Estimates for ideal, clean interfaces

Formula	Method	Remark	Result
trigonal Ti3O(0001)/orthorhombic Hf3AlN(010) interface	ML-estimated r2SCAN+rVV10	-	ideal work of separation (W_sep) 4.03 J/m2
Pbcn AlTaO4(010) on R-3m KErTe2(10-14)	ML-estimated r2SCAN+rVV10	-	ideal work of separation (W_sep) 0.95 J/m2
Fm-3m Ag(111) on Pa-3 RuTe2(111)	ML-estimated r2SCAN+rVV10	this method failed a lab check: work of separation	ideal work of separation (W_sep) 1.45 J/m2
I41/amd YSi2(101) on P-1 CaGe2O5(10-1)	ML-estimated r2SCAN+rVV10	this method failed a lab check: work of separation	ideal work of separation (W_sep) 1.79 J/m2
P-3m1 Zr5Te6(11-20) on Fddd InOF(011)	ML-estimated r2SCAN+rVV10	this method failed a lab check: work of separation	ideal work of separation (W_sep) 1.83 J/m2
orthorhombic CsS(101)/HfO2(011) [Pbca] interface	ML-estimated r2SCAN+rVV10	-	ideal work of separation (W_sep) 0.74 J/m2
P-3m1 La2O3(0001) on I4/mmm Ca4Bi2O(001)	ML-estimated r2SCAN+rVV10	-	ideal work of separation (W_sep) 0.87 J/m2
tetragonal BaTiO3(110)/cubic YNiBi(110) interface	ML-estimated r2SCAN+rVV10	-	ideal work of separation (W_sep) 1.61 J/m2
orthorhombic CoB(110)/rhombohedral AlF3(11-20) interface	ML-estimated r2SCAN+rVV10	this method failed a lab check: work of separation	ideal work of separation (W_sep) 0.65 J/m2
Fm-3m Co2FeAl(111) on I222 Ag2BaSnSe4(010)	ML-estimated r2SCAN+rVV10	this method failed a lab check: work of separation	ideal work of separation (W_sep) 2.24 J/m2
anti-ThCr2Si2-type La2BiO2(101)/cubic ZrO2(111) interface	ML-estimated r2SCAN+rVV10	this method failed a lab check: work of separation	ideal work of separation (W_sep) 1.06 J/m2
rock-salt InTe(100)/cubic ZnSe2(110) interface	ML-estimated r2SCAN+rVV10	this method failed a lab check: work of separation	ideal work of separation (W_sep) 0.61 J/m2
Cmce Ga(001) on Fm-3m LaMg3(100)	ML-estimated r2SCAN+rVV10	-	ideal work of separation (W_sep) 2.14 J/m2
bcc V(100)/cubic SrF2(111) interface	ML-estimated r2SCAN+rVV10	this method failed a lab check: work of separation	ideal work of separation (W_sep) 0.71 J/m2
fcc Au(100)/hexagonal MnTe(10-10) interface	ML-estimated r2SCAN+rVV10	this method failed a lab check: work of separation	ideal work of separation (W_sep) 1.09 J/m2
L10 MnPt(001)/α-Pt2Si(100) interface	ML-estimated r2SCAN+rVV10	-	ideal work of separation (W_sep) 3.65 J/m2
cubic BaMoO3(100)/B27-TiB(210) interface	ML-estimated r2SCAN+rVV10	-	ideal work of separation (W_sep) 3.31 J/m2
cubic BaMoO3(100)/tetragonal BaS3(100) interface	ML-estimated r2SCAN+rVV10	this method failed a lab check: work of separation	ideal work of separation (W_sep) 1.23 J/m2
B2 TiTc(111)/cubic ZrN(100) interface	ML-estimated r2SCAN+rVV10	-	ideal work of separation (W_sep) 3.48 J/m2
fcc Co(111)/bcc Cs(111) interface	ML-estimated r2SCAN+rVV10	-	ideal work of separation (W_sep) 0.89 J/m2
tetragonal Ti5Te4(100)/hexagonal Be(0001) interface	ML-estimated r2SCAN+rVV10	-	ideal work of separation (W_sep) 0.6 J/m2
cubic GaAs(111)B/cubic GaP(111)A interface	ML-estimated r2SCAN+rVV10	-	ideal work of separation (W_sep) 2.57 J/m2
P4/mmm MnPt(101) on Cmcm Y3Ge4(001)	ML-estimated r2SCAN+rVV10	-	ideal work of separation (W_sep) 2.49 J/m2
Fm-3m Mg2Sn(110) on I-42d AgAlTe2(101)	ML-estimated r2SCAN+rVV10	-	ideal work of separation (W_sep) 0.8 J/m2
orthorhombic Ca2Ga2O5(010)/cubic NaF(100) interface	ML-estimated r2SCAN+rVV10	-	ideal work of separation (W_sep) 0.52 J/m2
Pb(111) deposited on O-terminated PtCoO2(0001)	ML-estimated r2SCAN+rVV10	this method has passed no lab check, and failed one on pairs that react	separation work 2.42 J/m2
B2 VTc(111)/monoclinic Pt6Si5(001) interface	ML-estimated r2SCAN+rVV10	-	ideal work of separation (W_sep) 4.49 J/m2
I4/mcm CuAl2(101) on P42/mnm MgSb2O6(100)	ML-estimated r2SCAN+rVV10	this method failed a lab check: work of separation	ideal work of separation (W_sep) 2.83 J/m2
Fm-3m PbTe(111) on I41/a SrMoO4(112)	ML-estimated r2SCAN+rVV10	-	ideal work of separation (W_sep) 0.29 J/m2
F-43m ZnSe(100) on Pm-3m KMgF3(100)	ML-estimated r2SCAN+rVV10	-	ideal work of separation (W_sep) 0.61 J/m2
cubic Ba3SnO(111)/wurtz-kesterite Ag2ZnSiS4(010) interface	ML-estimated r2SCAN+rVV10	this method failed a lab check: work of separation	ideal work of separation (W_sep) 1.43 J/m2
P63/mcm Ti5Si3(0001) on P4/mmm NbIr(101)	ML-estimated r2SCAN+rVV10	-	ideal work of separation (W_sep) 4.33 J/m2